Estimates for ideal, clean interfaces

At the ML-r2SCAN+rVV10 level, Fm-3m NaCl(110) on P63/mmc YSF(10-10) shows a work of separation W_sep of 0.6 J m-2.
According to ML-r2SCAN+rVV10, hexagonal NbN(10-10)/FeSi(100) (remark: this method failed a lab check: work of separation) has a work of separation W_sep of 2.6 J m-2.
At the ML-r2SCAN+rVV10 level, P21/c Co2Al9(001) on I-42m Ag2ZnSnS4(001) (remark: this method failed a lab check: work of separation) shows a work of separation W_sep of 1.4 J m-2.
According to ML-r2SCAN+rVV10, P4/nmm SrHCl(001) on R-3m AgScO2(01-12) has a work of separation W_sep of 0.4 J m-2.
At the ML-r2SCAN+rVV10 level, I41/amd YVO4(100) on C2/c BiO2(11-1) shows a work of separation W_sep of 0.3 J m-2.
According to ML-r2SCAN+rVV10, Fm-3m Au(110) on Fm-3m Li2S(110) (remark: this method failed a lab check: work of separation) has a work of separation W_sep of 1.1 J m-2.
At the ML-r2SCAN+rVV10 level, Ni2B(101)/Sc5Si3(0001) shows a work of separation W_sep of 3.7 J m-2.
At the ML-r2SCAN+rVV10 level, Sn(110)/K2MgH4(001) (remark: this method failed a lab check: work of separation) shows a work of separation W_sep of 0.3 J m-2.
According to ML-r2SCAN+rVV10, Pd3S(111)/MnPd(110) has a work of separation W_sep of 2.9 J m-2.
According to ML-r2SCAN+rVV10, rutile-structured GeO2(101) with a V(110) overlayer (remark: this method failed a lab check: a work of adhesion's change between two substrates) has a work of separation W_sep of 5.2 J m-2.
According to ML-r2SCAN+rVV10, Nb5Ge3(101)/CaNb2O4(010) (remark: this method failed a lab check: work of separation) has a work of separation W_sep of 1.4 J m-2.
At the ML-r2SCAN+rVV10 level, CuAu3(110)/ZrRh3(100) shows a work of separation W_sep of 3.5 J m-2.
According to ML-r2SCAN+rVV10, Fm-3m Pd(110) on Pm-3m ScPt3(110) has a work of separation W_sep of 4.7 J m-2.
At the ML-r2SCAN+rVV10 level, Pm-3m ErMg(111) on I4/mmm OsAl2(101) (remark: this method failed a lab check: work of separation) shows a work of separation W_sep of 3.2 J m-2.
At the ML-r2SCAN+rVV10 level, RhSi(110)/HfGeO4(001) (remark: this method failed a lab check: work of separation) shows a work of separation W_sep of 0.8 J m-2.
At the ML-r2SCAN+rVV10 level, B13C2(0001)/GdScO3(110) (remark: this method failed a lab check: work of separation) shows a work of separation W_sep of 2.9 J m-2.
According to ML-r2SCAN+rVV10, R-3c GaF3(10-14) on Fm-3m PbTe(100) has a work of separation W_sep of 0.5 J m-2.
At the ML-r2SCAN+rVV10 level, Ge(110)/Ga2AsP(112) [zincblende (110)] shows a work of separation W_sep of 2.2 J m-2.
At the ML-r2SCAN+rVV10 level, Be(0001)/PdGe(011) shows a work of separation W_sep of 1.9 J m-2.
According to ML-r2SCAN+rVV10, Fm-3m DyH2(110) on Pnma ThS2(100) (remark: this method failed a lab check: work of separation) has a work of separation W_sep of 1.2 J m-2.
According to ML-r2SCAN+rVV10, CrCl3(0001)/4H SiC(0001)A has a work of separation W_sep of 0.5 J m-2.
At the ML-r2SCAN+rVV10 level, Mo2B(211)/WSe2(0001) (remark: this method failed a lab check: work of separation) shows a work of separation W_sep of 0.9 J m-2.
At the ML-r2SCAN+rVV10 level, Li(110)/Y3GaO6(110) (remark: this method failed a lab check: work of separation) shows a work of separation W_sep of 1.3 J m-2.
At the ML-r2SCAN+rVV10 level, Cmcm ZrSi(001) on C2/c GdNbO4(110) (remark: this method failed a lab check: work of separation) shows a work of separation W_sep of 1.4 J m-2.